Rough figures, taken from calculations and perturbed at random

| formula | symmetry | case | method | result |
|---|---|---|---|---|
| cubic In₂O₃ | - | nearest-neighbor Ga_{In}–Sn_{In} pair | approximate HSE06 | binding energy (positive if bound) for neutral defects 0.19 eV |
| alpha-Al2O3 | R-3c | C on Al's site next to C on Al's site | approximate HSE06 | transition level ε(+4/+3) measured from the VBM 0.43 eV |